# A fitted model's guesses for known or invented materials

orthorhombic WMg3P4 (Pca2_1) by ML-r²SCAN → static dielectric constant ε_0 14.0
Ta6SiSI8Cl6 (P-1) by ML-r2SCAN+rVV10 → m_e* 3.7 m0
MgAl2Se2O2 (C2), (100) surface by ML-r2SCAN+rVV10 → valence band maximum below the vacuum level 5.90 eV
monoclinic BiCr3O8Se2I (C2/m), at 300 K by ML-r2SCAN+rVV10 → isotope-pure lattice thermal conductivity (LTC) 2.36 W/(m·K)
orthorhombic LiGeSi3As4 (Pbam) by ML-r2SCAN+rVV10 → isotropic average of the lattice thermal conductivity tensor at 300 K without isotopic disorder (phonon Boltzmann equation, r2SCAN meta-GGA) 5.5 W/(m·K)
bilayer SnTe2S6 by ML-r2SCAN+rVV10 (remark: this method failed a lab check) → separation energy per unit area 0.270 J m⁻²
1L-BiOCl contacted by Ru(0001) by ML-r2SCAN+rVV10 with HSE06 band edges (remark: this method failed a lab check) → n-type barrier height -0.30 eV
RbLiCdO2 (C2/m) by ML-HSE → ε_∞ 3.34
cubic IrNa6H8 (Fm-3m) by ML-HSE → predicted bandgap 0.00 eV
orthorhombic NiNb6C4 (Cmcm) by ML-r²SCAN → modulus of elasticity in shear 142 GPa
orthorhombic Hf15YN8 (Imm2) by ML-r²SCAN → enthalpy of formation -1.31 eV atom⁻¹
orthorhombic SnAl3Mn4La2C2 (Pmm2) by ML-r²SCAN → modulus of elasticity in shear 62 GPa
monoclinic Ru4Ir4GaMn (Pm) by ML-r²SCAN → ω_p 3.53 eV
Si–P–Al–O glass (17.4 at.% Si, 10.9 at.% P, 3.9 at.% Al and 67.8 at.% O) by ML-r²SCAN (remark: a learned potential made the glass) → static relative permittivity 4.16
orthorhombic ZnSc2As2 (Immm) by ML-r²SCAN → enthalpy of formation -1.04 eV atom⁻¹
WO(P2O7) (C2/m), Nb on W's site by ML-r2SCAN+rVV10 with HSE06 band edges (remark: further charges may be stable) → trap level E_t − E_v (-/0) 1.35 eV